{"formula": "cubic Na3HPo", "sg": "No. 221", "case": "temperature: 300", "xc": "ML-r2SCAN meta-GGA", "average LTC at 300 K excluding isotope scattering, from r2SCAN Boltzmann transport calculations [W m-1 K-1]": 1.35}
{"formula": "cubic Mn7InN2", "sg": "No. 225", "case": "v_N× center, N-rich", "xc": "ML-r2SCAN meta-GGA", "ΔE_f [eV]": 1.82}
{"formula": "triclinic Sr14Ti2Nb6Te3O42", "sg": "No. 2", "case": "v_Nb center", "xc": "ML-HSE06 hybrid DFT", "remark": "further charges may be stable", "(0/+) defect level above the top of the valence band [eV]": 0.87}
{"formula": "tetragonal InAl4As5", "sg": "No. 82", "xc": "ML-HSE06 hybrid DFT", "estimated energy gap [eV]": 2.17}
{"formula": "tetragonal MoO2 (001)/β-ThCl4 (001)", "xc": "ML-r2SCAN+rVV10 with HSE06 band edges", "remark": "this method failed a lab check", "n-type Schottky barrier height [eV]": 1.53}
{"formula": "Ba2RuPd3Ge4", "sg": "P-4m2", "xc": "ML-r2SCAN meta-GGA", "plasma frequency [eV]": 3.64}
{"formula": "monoclinic BaMg3GeN4", "sg": "No. 8", "xc": "ML-r2SCAN meta-GGA", "modulus of elasticity in shear [GPa]": 74}
{"formula": "R-3m TlBiS2(01-12) on Cmcm AgCuS(110), fit 2", "xc": "ML-r2SCAN+rVV10 with HSE06 band edges", "valence band lineup (TlBiS2 measured from AgCuS) [eV]": -0.48}
{"formula": "orthorhombic ThTa2O7", "sg": "No. 74", "xc": "ML-r2SCAN meta-GGA", "K_0 [GPa]": 203}
{"formula": "skutterudite SrPt4Ge12", "xc": "ML-PBEsol+SOC", "intrinsic resistivity at 300 K [micro-ohm cm]": 92}
{"formula": "Pd8PO7", "sg": "R3m", "xc": "ML-r2SCAN meta-GGA", "modulus of elasticity in shear [GPa]": 32.8}
{"formula": "monoclinic Al3SbSe3", "sg": "No. 8", "xc": "ML-r2SCAN and r2SCAN+rVV10", "high-frequency dielectric constant ε_∞": 6.59}
{"formula": "cubic Li4Pu3S8", "sg": "No. 213", "xc": "ML-r2SCAN meta-GGA", "K_0 [GPa]": 43.7}
{"formula": "cubic Ti13Al4Ni15Ir2Pt2", "sg": "No. 200", "xc": "ML-r2SCAN, from the Fermi surface", "average unscreened plasma frequency [eV]": 2.00}
{"formula": "tetragonal CsMnP", "sg": "No. 129", "xc": "ML-HSE06 hybrid DFT", "high-frequency dielectric constant ε_∞": 6.69}
{"formula": "triclinic RbNbO(OH)4", "sg": "No. 2", "xc": "ML-r2SCAN meta-GGA", "CBM effective mass [m_e]": 5.5}
{"formula": "triclinic CrAg2BiP2N4", "sg": "No. 2", "xc": "ML-r2SCAN meta-GGA", "estimated energy gap [eV]": 0.13}
{"formula": "amorphous Co62B38 oxynitride with 48% N", "xc": "ML-r2SCAN meta-GGA", "remark": "a learned potential made the glass", "static dielectric constant": 11.4}
{"formula": "monoclinic YOCl", "sg": "No. 14", "case": "v_O center", "xc": "ML-DD-RSH-CAM", "remark": "further charges may be stable", "(0/+) defect level above the top of the valence band [eV]": 5.07}
{"formula": "trigonal Te", "sg": "No. 152", "case": "Br_i center", "xc": "an ML model of the study of a defect (r2SCAN+rVV10, against HSE06's band edges)", "remark": "further charges may be stable", "mid-gap defect formation energy in the most favourable chemical-potential limit [eV]": 2.05}
{"formula": "junction between In0.5625Al0.4375As0.875P0.125 and In0.125Al0.1875Ga0.6875Sb, strained to GaSb (001)", "xc": "ML-HSE06+SOC", "remark": "this method failed a lab check", "conduction band lineup (In0.125Al0.1875Ga0.6875Sb measured from In0.5625Al0.4375As0.875P0.125) [eV]": 0.47}
{"formula": "rhombohedral ScNb2Fe9 (0001)", "sg": "No. 166", "xc": "ML-RPBE", "RPBE adsorption energy of N [eV]": -1.30}
{"formula": "rhombohedral ZnSi3O7", "sg": "No. 146", "xc": "ML-r2SCANh", "ε(0)": 4.27}
{"formula": "NaYS2", "sg": "R-3m", "case": "Al on Na's site", "xc": "ML-HSE06 hybrid DFT", "remark": "further charges may be stable", "(0/+) defect level above the top of the valence band [eV]": 2.96}